README: all listed values are machine-learned estimates of what the stated method would give and should not be cited as calculations or measurements. Some random noise has been added.

Entry for Se on the Si sublattice at the boundary between SiGe(110) and a film of V (remark: an idealized interface): ML-predicted r2SCAN segregation energy per atom (most stable interface position minus a position inside the semiconductor) = -2.2 eV.
Next is the Rh2Ge/Si(001) interface with N at a site normally held by Si (remark: an idealized interface), where ML-predicted r2SCAN puts the solute segregation energy (energy with the dopant at its preferred interface site less that with it in the semiconductor) at -1.43 eV.
For Mg at a site normally held by Si at the interface of Na on Si(001) (remark: an idealized interface), ML-predicted r2SCAN gives the best-site segregation energy as -2.2 eV.
Method: ML-predicted r2SCAN; property: segregation energy (negative when the best interface site is more stable than a site inside the semiconductor); structure: N on a host lattice site at an interface site in the La/Si(110) stack (remark: an idealized interface); value: -3.20 eV.
The entry for the S_Ge substitutional defect in the interfacial region of VRh3/Ge(001) (remark: an idealized interface) records the ML-predicted r2SCAN segregation energy (minimum dopant energy over interface sites minus its energy within the semiconductor) as -2.5 eV.
Property: segregation energy (final minus initial energy as the dopant leaves the semiconductor interior for the best interface site); system: Se substituting for Ge at an interface site in the HfGe2/Ge(001) stack (remark: an idealized interface); ML-predicted r2SCAN value: about -3.90 eV.
At the ML-predicted r2SCAN level, the segregation energy (energy change on moving the dopant from inside the semiconductor to its most stable interface site) for the Sb_Si substitutional defect placed at the LaSi-on-SiGe(001) interface (remark: an idealized interface) is -1.41 eV.
Within ML-predicted r2SCAN, the interfacial dopant segregation energy for one Bi atom in place of a host Si atom located at the Si(111)/Cu (fcc) boundary (remark: an idealized interface) comes to -0.85 eV.
With exchange and correlation described by ML-predicted r2SCAN, the interfacial segregation energy for Cu at an interstitial site at the junction of TiSi and Ge(111) (remark: an idealized interface) is -1.5 eV.
The segregation energy for a single Au interstitial at the interface of Ni2Ga3 on Ge(001) (remark: an idealized interface), according to ML-predicted r2SCAN, is -2.5 eV.
Property: interface segregation energy; system: a single O interstitial at the interface of Si(110) with an overlayer of In (remark: an idealized interface); ML-predicted r2SCAN value: -0.5 eV.
We report the ML-predicted r2SCAN segregation energy (final minus initial energy as the dopant leaves the semiconductor interior for the best interface site) for substitutional Sb on the Si site placed at the Ti3Pt5-on-Si(111) interface (remark: an idealized interface) as -0.5 eV.
Estimated bulk-to-interface segregation energy for an interface between amorphous Hf0.7Al0.3O1.59N0.18 and SiGe(001) containing the In_Si substitutional defect (remark: an idealized interface; a learned potential made the glass) (ML-predicted r2SCAN): -0.1 eV.
Using ML-predicted r2SCAN, we find that the dopant segregation energy (positive if the dopant prefers the semiconductor interior to every interface site) for interstitial Ni at the amorphous Si0.6Ca0.4O1.16N0.29/SiGe(001) interface (remark: an idealized interface; a learned potential made the glass) is about 0.1 eV.
